Ba₀.₉₂Ni₄Sb₉.₅₁Sn₂.₄₉ features an ML-estimated transverse velocity of 2.6 km/s.